Surrogate-model predictions for materials that may not exist.

the InxAl1−xAs (x = 0.5625)/InAs1−xPx (x = 0.75) interface, (001) orientation, at the in-plane lattice constant of GaSb was studied in ML-HSE06 + spin-orbit coupling, where its estimated bandgap of InAs0.25P0.75 equals 0.75 eV. the InxGa1−xAs (x = 0.8125)/In0.1875Al0.1875Ga0.625As interface, (001) orientation, at the in-plane lattice constant of GaAs was studied in ML-HSE06 + spin-orbit coupling, where its estimated bandgap of In0.1875Al0.1875Ga0.625As equals 1.32 eV. Within ML-HSE06 + spin-orbit coupling, Al0.1875Ga0.8125As/In0.6875Al0.3125As on GaSb(110) is found to have an estimated bandgap of In0.6875Al0.3125As of 0.629 eV. the InAs/Al0.875Ga0.125As0.0625Sb0.9375 interface, (001) orientation, at the in-plane lattice constant of InP was studied in ML-HSE06 + spin-orbit coupling, where its estimated bandgap of Al0.875Ga0.125As0.0625Sb0.9375 equals 1.07 eV. Si0.03125Ge0.96875/Si0.96875Sn0.03125 on Ge(001) was studied in ML-HSE06 + spin-orbit coupling, where its estimated bandgap of Si0.96875Sn0.03125 equals 0.498 eV. Within ML-HSE06 + spin-orbit coupling, AlP0.4375Sb0.5625/In0.25Al0.75As0.3125P0.6875 on GaAs(001) is found to have an estimated bandgap of In0.25Al0.75As0.3125P0.6875 of 2.04 eV. GaAs/GaP on InP(110) was studied in ML-HSE06 + spin-orbit coupling, where its estimated bandgap of GaP equals 0.78 eV. Within ML-HSE06 + spin-orbit coupling, the InxGa1−xAs (x = 0.4375)/Ge interface, (001) orientation, at the in-plane lattice constant of GaAs is found to have an estimated bandgap of Ge of 0.71 eV. Within ML-HSE06 + spin-orbit coupling, the CdS/InAs interface, (110) orientation, at the in-plane lattice constant of AlP0.1875Sb0.8125 is found to have an estimated bandgap of InAs of 0.303 eV. the InxAl1−xP (x = 0.875)/InxAl1−xAs (x = 0.6875) interface, (001) orientation, at the in-plane lattice constant of In0.8125Al0.1875P was studied in ML-HSE06 + spin-orbit coupling, where its estimated bandgap of In0.6875Al0.3125As equals 1.03 eV. Within ML-HSE06 + spin-orbit coupling, AlSb/Al0.25Ga0.75P on AlAs0.6875P0.3125(001) is found to have an estimated bandgap of Al0.25Ga0.75P of 1.83 eV. the Ge/InxGa1−xAs (x = 0.375) interface, (001) orientation, at the in-plane lattice constant of GaAs was studied in ML-HSE06 + spin-orbit coupling, where its estimated bandgap of In0.375Ga0.625As equals 0.83 eV. the AlAs1−xPx (x = 0.75)/GaAs1−xSbx (x = 0.8125) interface, (001) orientation, at the in-plane lattice constant of GaAs0.9375Sb0.0625 was studied in ML-HSE06 + spin-orbit coupling, where its estimated bandgap of GaAs0.1875Sb0.8125 equals 0.626 eV. Within ML-HSE06 + spin-orbit coupling, the AlxGa1−xN (x = 0.0625)/InxAl1−xN (x = 0.3125) interface, (0001) orientation, at the in-plane lattice constant of GaN is found to have an estimated bandgap of In0.3125Al0.6875N of 2.94 eV. Within ML-HSE06 + spin-orbit coupling, the MgS/Hg0.0625Mg0.9375S0.625Se0.375 interface, (110) orientation, at the in-plane lattice constant of GaAs is found to have an estimated bandgap of Hg0.0625Mg0.9375S0.625Se0.375 of 3.38 eV. Within ML-HSE06 + spin-orbit coupling, In0.875Ga0.125As0.125P0.875/In0.5Al0.5As0.875Sb0.125 on InP(110) is found to have an estimated bandgap of In0.5Al0.5As0.875Sb0.125 of 1.21 eV. Within ML-HSE06 + spin-orbit coupling, the CdSe/InxGa1−xAs (x = 0.8125) interface, (001) orientation, at the in-plane lattice constant of Cd0.3125Mg0.6875Se0.5Te0.5 is found to have an estimated bandgap of In0.8125Ga0.1875As of 0.215 eV. the GaAs1−xSbx (x = 0.0625)/InxAl1−xP (x = 0.125) interface, (110) orientation, at the in-plane lattice constant of GaAs was studied in ML-HSE06 + spin-orbit coupling, where its estimated bandgap of In0.125Al0.875P equals 2.09 eV. Within ML-HSE06 + spin-orbit coupling, the AlP1−xSbx (x = 0.1875)/Al0.8125Ga0.1875As0.3125P0.6875 interface, (001) orientation, at the in-plane lattice constant of AlP is found to have an estimated bandgap of Al0.8125Ga0.1875As0.3125P0.6875 of 2.00 eV. the InxAl1−xAs (x = 0.9375)/AlSb interface, (001) orientation, at the in-plane lattice constant of GaSb was studied in ML-HSE06 + spin-orbit coupling, where its estimated bandgap of AlSb equals 1.45 eV. Within ML-HSE06 + spin-orbit coupling, In0.875Al0.125As0.25P0.75/Zn0.4375Cd0.1875Mg0.375S0.375Se0.625 on InP(110) is found to have an estimated bandgap of Zn0.4375Cd0.1875Mg0.375S0.375Se0.625 of 2.39 eV. the ZnS/In0.625Al0.375As0.8125Sb0.1875 interface, (001) orientation, at the in-plane lattice constant of InP was studied in ML-HSE06 + spin-orbit coupling, where its estimated bandgap of In0.625Al0.375As0.8125Sb0.1875 equals 0.89 eV. Within ML-HSE06 + spin-orbit coupling, the InxAl1−xAs (x = 0.5625)/In0.75Al0.25As0.625P0.375 interface, (110) orientation, at the in-plane lattice constant of In0.5625Al0.4375P is found to have an estimated bandgap of In0.75Al0.25As0.625P0.375 of 1.27 eV. the InxGa1−xAs (x = 0.4375)/CdS1−xSex (x = 0.25) interface, (001) orientation, at the in-plane lattice constant of InP was studied in ML-HSE06 + spin-orbit coupling, where its estimated bandgap of CdS0.75Se0.25 equals 1.83 eV. Within ML-HSE06 + spin-orbit coupling, the GaP/GaAs1−xPx (x = 0.625) interface, (001) orientation, at the in-plane lattice constant of In0.625Al0.375P is found to have an estimated bandgap of GaAs0.375P0.625 of 1.43 eV. the HgxMg1−xTe (x = 0.0625)/InxAl1−xSb (x = 0.5625) interface, (001) orientation, at the in-plane lattice constant of CdTe was studied in ML-HSE06 + spin-orbit coupling, where its estimated bandgap of In0.5625Al0.4375Sb equals 0.73 eV. the InxGa1−xAs (x = 0.875)/In0.5625Al0.4375As0.25P0.75 interface, (110) orientation, at the in-plane lattice constant of GaSb was studied in ML-HSE06 + spin-orbit coupling, where its estimated bandgap of In0.5625Al0.4375As0.25P0.75 equals 0.96 eV. the MgSe/InxAl1−xAs (x = 0.5) interface, (001) orientation, at the in-plane lattice constant of GaAs was studied in ML-HSE06 + spin-orbit coupling, where its estimated bandgap of In0.5Al0.5As equals 1.50 eV. Within ML-HSE06 + spin-orbit coupling, In0.5625Al0.0625Ga0.375As/GaAs0.5625Sb0.4375 on In0.625Al0.375As(001) is found to have an estimated bandgap of GaAs0.5625Sb0.4375 of 0.603 eV. Within ML-HSE06 + spin-orbit coupling, GaAs0.5625Sb0.4375/Hg0.5Zn0.5S0.3125Se0.6875 on GaAs(001) is found to have an estimated bandgap of Hg0.5Zn0.5S0.3125Se0.6875 of 1.03 eV. the InAs1−xSbx (x = 0.1875)/AlxGa1−xSb (x = 0.25) interface, (001) orientation, at the in-plane lattice constant of In0.375Al0.625As was studied in ML-HSE06 + spin-orbit coupling, where its estimated bandgap of Al0.25Ga0.75Sb equals 0.79 eV. Within ML-HSE06 + spin-orbit coupling, the InAs/In0.4375Al0.5625As0.875Sb0.125 interface, (001) orientation, at the in-plane lattice constant of GaAs is found to have an estimated bandgap of In0.4375Al0.5625As0.875Sb0.125 of 1.32 eV.